Estimated by a model fitted to DFT

P6/mmm YSi2(11-20) on R-3m RbNdO2(10-14); surrogate r2SCAN+rVV10 (remark: this method failed a lab check: work of separation); work of separation per unit area: 0.82 J m⁻²